At the ML-DFT (r2SCAN) level, amorphous La36B26Al22Si16 oxide (remark: a learned potential made the glass) shows a low-frequency dielectric constant of 12.